These calculated values have been blurred a little, so none is exact

Si, defect pair of a substitutional gold atom and vanadium at an interstitial site by approximate HSE06 hybrid DFT => binding energy (> 0 is attractive) for (Au$_{\mathrm{Si}}$–vanadium$_{\mathrm{i}}$)$^{-}$ formed from Au$_{\mathrm{Si}}^{-}$ + vanadium$_{\mathrm{i}}^{0}$ 1.56 eV
θ-Al2O3, gallium in place of one aluminum atom next to the aluminum vacancy by approximate HSE06 => energy gain upon Ga_Al(0) + v_Al(0) → Ga_Al–v_Al(0) -0.28 eV
4H-SiC, N at an interstitial site immediately neighbouring C substituting for Si by approximate HSE06 (remark: C_Si–N_i(0) can rearrange into a lower defect; C_Si–N_i can rearrange into a lower defect; N_i can rearrange into a lower defect) => association energy for C_Si(0) + N_i(0) → C_Si–N_i(0) 1.64 eV
monoclinic HfO2 in P21/c, nearest-neighbor pair of a H interstitial and C substituting for O by approximate HSE06 => pair binding energy at total charge +1 2.02 eV
HfZrO4 in Pc, Ti in place of one Hf atom beside substitutional Al on the Hf sublattice, an ordered alloy by approximate HSE06 (remark: Al_Hf–Ti_Hf can rearrange into a lower defect) => pair binding energy (Al_Hf(-1) + Ti_Hf(-2) → Al_Hf–Ti_Hf(-3)) -0.58 eV
β-Ga2O3, N at a site normally held by O in the first coordination shell of N substituting for O by approximate HSE06 => defect-pair binding energy for N_O(+1) + N_O(+1) → N_O–N_O(+2) 2.38 eV
wurtzite GaN in P63mc, interstitial Li atom immediately neighbouring the Ca-on-Ga substitution by approximate HSE06 => neutral binding energy 3.27 eV
hexagonal La2O3, nearest-neighbour configuration of Hf substituting for La and an empty La lattice site by approximate HSE06 (remark: a level of Hf_La(0) may be missing) => fixed-charge binding energy for Hf_La(0) + v_La(-3) → Hf_La–v_La(-3) 0.75 eV
α-quartz SiO2, S on O's site next to a vacancy of Si by approximate HSE06 => binding energy, neutral complex from neutral partners 6.19 eV
Si2N2O in Cmc21, single F atom replacing O next to a vacant O site by approximate HSE06 => pair binding energy (F_O(+1) + v_O(+2) → F_O–v_O(+3)) -1.08 eV
monoclinic ZrO2 in P21/c, vacant O site beside an O vacancy by approximate HSE06 => binding energy (positive if they attract) (Fermi level at the host's own trapped hole's level) -0.74 eV
bixbyite In2O3 in Ia-3, F_i defect paired with the F_i defect at nearest-neighbour distance by approximate HSE06 (remark: F_i–F_i(0) can rearrange into a lower defect; F_i–F_i can rearrange into a lower defect; F_i can rearrange into a lower defect) => charge-conserving binding energy for F_i(0) + F_i(0) → F_i–F_i(0) -0.02 eV
diamond, substitutional Al on the C site and the C interstitial side by side by approximate HSE06 (remark: Al_C–C_i(+3) has rearranged away from the named sites; Al_C–C_i(+3) may not be converged) => binding energy (Fermi level at the valence band's top) 4.44 eV